According to ML-r2SCAN+rVV10, V and S on each other's sites in V3S4 (space group Pnnm) (charge: 0) has a total energy change on exchanging the positions of two nearby atoms of 6.94 eV. At the ML-r2SCAN meta-GGA level, Ca and Ga on each other's sites in CaGa4O7 (space group P63/m) (charge: 0) shows a total energy change on exchanging the positions of two nearby atoms of 3.01 eV.